# A fitted model's guesses (not simulated directly)

Formula; Symmetry; Case; Functional; Remark; Result
Pd(111) on top of LiCl(001); -; -; ML-r²SCAN+rVV10 with HSE06 band edges; -; Ec − EF at the interface 4.34 eV
ZnCdS (Zn fraction 0.5625)/ZnSTe (Te fraction 0.1875) heterostructure (substrate: GaAs(110)); -; -; ML-HSE06+SOC; this method failed a lab check; conduction band offset ΔEc (positive if lower in Zn0.5625Cd0.4375S) 0.29 eV
Ba3Zr2Ge2; Immm, orthorhombic; -; ML-r2SCAN; without LO-TO splitting; highest-frequency Γ mode without LO–TO splitting 221 1/cm
YMgGa3; I-4m2, tetragonal; -; ML-r2SCAN; -; formation energy per atom -0.47 eV per atom
NaIO2F2; Pca21; -; ML-r2SCAN; -; effective mass of a hole (m*h) 6.0 m_e
Sr2Ca2Ta6Cu7Ni; Fmmm, orthorhombic; (010) surface; ML-r2SCAN; -; electron work function 2.56 eV
Zr2AlN; P63/mmc, hexagonal; (10-10) surface; ML-r²SCAN+rVV10; -; electron work function 3.70 eV
RbNdSe2(10-14) [R-3m]/SnO2(100) [P42/mnm] stack; -; -; ML-r²SCAN+rVV10; this method failed a lab check; W_sep 0.76 J/m2
Y3Mn6Zn11; R-3m; -; ML-r2SCAN; -; plasma energy 2.21 eV
CoSb2O6; P42/mnm; neutral Co vacancy, Co-rich; ML-r²SCAN+U; -; E_form 5.41 eV
Cs2RbNp3O12; R-3m; -; ML-r²SCAN and HSE06; -; static k value 11.2
LaSbTe3; Pnma, orthorhombic; (001) surface, from the bulk band edges; ML-r²SCAN+rVV10; -; ionization potential 4.98 eV
AlZn2; I4/mmm; (001) surface; ML-r2SCAN; -; surface energy per unit area 0.87 J/m2
amorphous 75ZnO·25TeO2; -; -; ML-r²SCAN+rVV10; a learned potential made the glass; elastic modulus 70 GPa
film of largely disordered Hf3Y on a-Al2O3, with 7 interfacial O atoms per nm²; -; -; ML-r2SCAN; "a learned potential made the glass; this method failed a lab check"; effective work function of the metal on the dielectric 3.19 eV
Ag(111) on top of C-terminated Ti3AlC(001); -; -; ML-r²SCAN+rVV10; this method failed a lab check; W_sep 2.18 J/m2
CdGa2Se4; I-4; F on Ga's site, in the growth that favours it most; ML-r²SCAN+rVV10 with HSE06 band edges; further charges may be stable; midgap formation energy 2.26 eV
GaTe monolayer contacted by Rh(100); -; -; ML-r²SCAN+rVV10; -; work of separation without relaxation 1.64 J/m2
NiGe(001) [Pnma]/LaGaO3(001) [Pnma] stack; -; -; ML-r²SCAN+rVV10; this method failed a lab check; W_sep 1.39 J/m2
LaIn2O4; C2/c, monoclinic; -; ML-r2SCAN; -; electron band mass 0.76 m_e
a-As22P32Te18Se28; -; -; ML-r²SCAN+rVV10; a learned potential made the glass; ΔE_form 0.08 eV per atom
amorphous 52.6SnO2·24.4Sc2O3·19.2HfO2·3.8Lu2O3; -; -; ML-r²SCAN+rVV10; a learned potential made the glass; ΔE_form -2.90 eV per atom
PuO2Cl2; Pnma, orthorhombic; -; ML-r²SCAN+U; without LO-TO splitting; highest-frequency Γ mode without LO–TO splitting 1054 1/cm
Ba3ScRhO6; P42/m; -; ML-r2SCAN; -; shear modulus 53 GPa
CoS2(100) [Pa-3] contact on BaO2(001) [I4/mmm]; -; -; ML-r²SCAN+rVV10 with HSE06 band edges; this method failed a lab check; Ec − EF at the interface 2.68 eV
In0.8125Ga0.1875As0.5625P0.4375/InGaAs (In fraction 0.75) heterostructure (substrate: InAs(001)); -; -; ML-HSE06+SOC; this method failed a lab check; valence band offset ΔEv (positive if lower in In0.75Ga0.25As) -0.10 eV
MgAu2Al; P63/mmc, hexagonal; -; ML-r2SCAN; -; formation energy per atom -0.53 eV per atom
fcc Ni; -; dilute Si solute; ML-r2SCAN; -; enthalpy of dissolution of the solute from its elemental form -1.53 eV
K2W2O7; P-1, triclinic; Li_i; ML-r²SCAN with HSE06 band edges; further charges may be stable; transition level ε(+1/0) measured from the VBM 4.07 eV
a-Si0.46Y0.29La0.25O1.301N0.286; -; -; ML-HSE06; a learned potential made the glass; predicted band gap (tail states included) 4.53 eV
SrBiO2I; Cmcm; -; ML-r2SCAN; -; predicted bandgap energy 3.55 eV
amorphous Si57Se43; -; -; ML-r²SCAN+rVV10; a learned potential made the glass; ΔE_form -0.17 eV per atom